ML estimates for possibly hypothetical materials.

compound  symmetry  system  theory  remark  result
ZrOSe2 homobilayer  -  -  ML-r2SCAN+rVV10  this method failed a lab check  work of adhesion 0.334 J/m²
SrSb2F8  C2/m  (20-1) surface, from the bulk band edges  ML-r2SCAN+rVV10  -  valence band maximum below the vacuum level 7.34 eV
Y6MgZnSb  Cmme, orthorhombic  -  ML-r²SCAN  -  plasma frequency 1.62 eV
BeCu2SiSeS3(010) surface  Pc, monoclinic  -  ML-r2SCAN+rVV10  -  valence band maximum below the vacuum level 5.44 eV
monoclinic zirconia(11-1)/tetragonal AlInP2(112) [zincblende (110)] interface  -  -  ML-r2SCAN+rVV10  this method failed a lab check  interfacial work of separation 1.06 J/m²
LaGa2–c-BN(001) interface  -  -  ML-r2SCAN with HSE06 band edges  this method failed a lab check  Schottky barrier to the conduction band 3.28 eV
SrGe2Se5  Fd-3m, cubic  -  ML-r2SCAN+rVV10  -  predicted band gap 1.60 eV
Ba4NaLi3Tm4S12  P-4, tetragonal  -  ML-r²SCAN  -  K0 55 GPa
K2BiUO6  R-3, rhombohedral  -  ML-r²SCAN  -  mh* 1.65 m₀
nickel(001)/strontium oxide (001) interface  -  -  ML-r2SCAN+rVV10 with HSE06 band edges  -  Schottky barrier to the conduction band 2.12 eV
a-Ga0.13Si0.1Te0.37Se0.4  -  -  an ML model of a learned potential  -  density (d) 4.59 g/cm3
indium(101)–monolayer platinum ditelluride interface  -  -  ML-r2SCAN+rVV10  -  unrelaxed work of separation W_sep 0.57 J/m²
Ba3Ga4O9(0001) surface  R-3m, rhombohedral  from the bulk band edges  ML-r²SCAN  -  valence band maximum below the vacuum level 4.47 eV
Ba2Pd3In5  Ibam, orthorhombic  -  ML-r²SCAN  -  plasma frequency 3.04 eV
Mg3Ti2TaN6(331) surface  C2/m, monoclinic  -  an ML model of the study of adsorption in HSE06+D4 (starting from r2SCAN's structures)  -  HSE06-D4 adsorption energy of H2O -0.83 eV
La2CoPb4  Pm  -  ML-r²SCAN  -  ΔHf -0.42 eV atom⁻¹
K2TiW3O12  P2/c, monoclinic  -  an ML model of a calculation of effective masses (r2SCAN on HSE06's structure, without spin-orbit coupling)  -  ⟨mh*⟩ 4.6 m₀
Fr5CuSb2  R-3m  -  ML-r²SCAN  -  κL (avg., isotopically pure, 300 K, r2SCAN-BTE) 0.320 W/m·K
W2Ta2CH2(111) surface  Pbam, orthorhombic  -  ML-r²SCAN  -  work function φ 4.20 eV
Sr2CaCu2HgO6(103) surface  P4/mmm, tetragonal  -  ML-r²SCAN  -  E_surf 0.97 J/m²
junction between In0.5625Al0.125Ga0.3125P and AlGaAs (50% Al) (substrate: In0.5Ga0.5P(001))  -  -  ML-HSE06+SOC  this method failed a lab check  band offset VBM(In0.5625Al0.125Ga0.3125P) − VBM(Al0.5Ga0.5As) -0.26 eV
a-SiAlOxNy (Si:Al = 84:16, O:N = 63:37)  -  -  ML-r²SCAN  a learned potential made the glass  energy of formation -2.15 eV atom⁻¹
Cr  Im-3m, cubic  dilute-limit Sn incorporation  ML-r²SCAN  -  solution energy E_sol (elemental solute reference) 1.06 eV
osmium(0001)–monolayer zirconium triselenide interface  -  -  ML-r2SCAN+rVV10 with HSE06 band edges  this method failed a lab check  Schottky barrier to the conduction band 0.18 eV